# Neural-network predictions for known or invented materials (not simulated directly)

| Formula | Theory | Interface energy [J/m²] |
|---|---|---|
| NbIr contact on ZnO(0001) | ML-DFT-r2SCAN | -0.9 |
| Pd<sub>2</sub>Ga contact on GaN(000-1) | ML-DFT-r2SCAN | 1.7 |
| VPt contact on AlGaAs<sub>2</sub>(110) | ML-DFT-r2SCAN | 0.8 |
| YGa2 on CdS(000-1) | ML-DFT-r2SCAN | -1.0 |
| ZrRu<sub>2</sub> contact on Si(001) | ML-DFT-r2SCAN | -0.3 |
| Hf<sub>4</sub>CuSi<sub>4</sub> contact on Si(001), with Zr segregation | ML-DFT-r2SCAN | 0.8 |
| Cr contact on GaP(001) | ML-DFT-r2SCAN | 1.2 |
| ZrPt3 on SiGe(001) | ML-DFT-r2SCAN | 0.5 |